Estimated by a model fitted to DFT

Compound & Functional & Remark & Work of separation [J/m²] \\
\hline
R-3 MgPSe3(0001) on Fddd SrN6(001) & estimated r²SCAN+rVV10 & - & 0.2 \\
CsCl-type HoHg(110)/rutile RuO2(110) & estimated r²SCAN+rVV10 & - & 4 \\
I4/mmm Ba2ZnN2(001) on F-43m GaSb(100) & estimated r²SCAN+rVV10 & - & 1.5 \\
cubic Pd13Te3(100)/cubic PbTe(100) & estimated r²SCAN+rVV10 & this method failed a lab check: work of separation & 1.5 \\